ML-r²SCAN and r²SCAN+rVV10 predicts that Cd(OH)Br (cadmium hydroxybromide) (P6_3mc, #186) has a clamped-ion dielectric permittivity ε(∞) of 3.7.
ML-r²SCAN0 gives SrDy2O4 (Pnma, #62) a static relative permittivity of 17.
ML-DFT (r2SCAN) predicts that PrZnPO (R-3m) has a compression modulus of 101 GPa.
ML-DFT (r2SCAN) predicts that a neutral V_N center in ZnLa3N2 (Cm, #8) (N-rich regime) has an energy of formation of 3.3 eV.